Estimated by a model fitted to DFT

α-quartz silicon(IV) oxide in P3_221, O-site Se neighboring an interstitial N atom; ML-estimated HSE06 hybrid DFT (remark: shallow levels aren't counted); E(2+/+) - E_VBM 1.03 eV
3C-carborundum in F-43m, diffusion of the Mo_Si-Vac_Si complex, charge state +3; estimated r2SCAN meta-GGA; migration barrier 5.58 eV
bixbyite In2O3 in Ia-3, Ge on In's site next to Ge on In's site; ML-estimated HSE06 hybrid DFT; pair binding energy for Fermi level at the host's own trapped hole's level (energy cost of separating the pair) -0.3 eV
zinc blende cadmium(II) telluride, Cd-site Si neighboring a Cd vacancy defect; surrogate HSE06 hybrid DFT; pair binding energy for (Si_Cd–Vac_Cd)^{×} from Si_Cd^{••} + Vac_Cd′′ (energy cost of separating the pair) 1.19 eV
alpha-quartz germanium(IV) oxide, O-site Br neighboring an interstitial F atom; ML-HSE06 hybrid DFT; pair binding energy for neutral defects (energy cost of separating the pair) 4.64 eV
diamond-cubic germanium in Fd-3m, substitutional O atom neighboring an interstitial N atom; ML-estimated HSE06 hybrid DFT (remark: shallow levels aren't counted); E(0/−) - E_VBM 0.59 eV
zinc blende gallium monoarsenide, As-site Te neighboring Ga-site Zr; ML-predicted HSE06 hybrid DFT; pair binding energy for (Te_As–Zr_Ga)^{••} from Te_As^{•} + Zr_Ga^{•} (energy cost of separating the pair) -0.34 eV
zinc blende gallium(III) antimonide in F-43m, Ga-site Na neighboring Ga-site Zn; ML-estimated HSE06 hybrid DFT (remark: shallow levels aren't counted); E(2−/3−) - E_VBM 0.43 eV
hafnon (hafnium(IV) silicate), O-on-Si antisite defect neighboring an interstitial Mn atom; ML-estimated HSE06 hybrid DFT (remark: shallow levels aren't counted); E(−/2−) - E_VBM 4.86 eV
wurtzite GaN in P63mc, Li on Ga's site next to Ta on Ga's site; surrogate HSE06 hybrid DFT; pair binding energy for Fermi level at the conduction band minimum (energy cost of separating the pair) 1.3 eV
zinc blende gallium monophosphide in F-43m, Ta hopping between interstitial positions, charge state +4; surrogate r2SCAN meta-GGA; migration barrier 2.15 eV
zirconium(IV) silicate in I4_1/amd, Zr-site Lu neighboring O-site Te; estimated HSE06 hybrid DFT; pair binding energy for (Lu_Zr–Te_O)′ from Lu_Zr′ + Te_O^{×} (energy cost of separating the pair) 0.2 eV
rutile tin(IV) oxide in P4_2/mnm, interstitial N atom neighboring an interstitial Ni atom; surrogate HSE06 hybrid DFT; pair binding energy for (N_i–Ni_i)^{×} from N_i′ + Ni_i^{•} (energy cost of separating the pair) 1.45 eV
ceria (ceric oxide) in Fm-3m, Ce-site C neighboring an O-on-Ce antisite defect; ML-HSE06 hybrid DFT; pair binding energy for (C_Ce–O_Ce)^{••••} from C_Ce^{••} + O_Ce^{••} (energy cost of separating the pair) 0.98 eV
carbon in Fd-3m, substitutional Be atom neighboring an interstitial Fe atom; surrogate HSE06 hybrid DFT (remark: shallow levels aren't counted); E_CBM - E(0/−) 2.42 eV
monoclinic hafnium(IV) oxide, Hf-site Na neighboring Hf-site Sc; surrogate HSE06 hybrid DFT; pair binding energy for (Na_Hf–Sc_Hf)′′′′ from Na_Hf′′′ + Sc_Hf′ (energy cost of separating the pair) -0.55 eV
ordered zinc blende SiGe in F-43m, Co hopping between interstitial positions, charge state 0; ML-predicted HSE06 hybrid DFT; migration barrier 0.41 eV
hexagonal lanthanum sesquioxide in P-3m1, O-site Cl neighboring La-site Ge; estimated HSE06 hybrid DFT; pair binding energy for Fermi level in the middle of the gap (energy cost of separating the pair) 0.89 eV
beta-Ga2O3 in C2/m, O on Ga's site next to S on O's site; ML-predicted HSE06 hybrid DFT; pair binding energy for (O_Ga–S_O)^{•••} from O_Ga^{•} + S_O^{••} (energy cost of separating the pair) 2.8 eV
α-Al2O3 in R-3c, F on O's site next to Fe on Al's site; estimated HSE06 hybrid DFT (remark: shallow levels aren't counted); E(3+/2+) - E_VBM 0.03 eV
cubic Y2O3 in Ia-3, Sr on Y's site next to interstitial O; estimated HSE06 hybrid DFT; pair binding energy for (Sr_Y–O_i)^{×} from Sr_Y′ + O_i^{•} (energy cost of separating the pair) 0.64 eV
fluorite-type calcium difluoride in Fm-3m, Ga hopping between interstitial positions, charge state +3; ML-r2SCAN meta-GGA; migration barrier 1.9 eV
wurtzite zinc monoxide, Zn-site Be neighboring an interstitial Fe atom; estimated HSE06 hybrid DFT; pair binding energy for neutral defects (energy cost of separating the pair) 0.48 eV
C-type scandium sesquioxide, Sc-site Hf neighboring an interstitial H atom; surrogate HSE06 hybrid DFT; pair binding energy for neutral defects (energy cost of separating the pair) 3.6 eV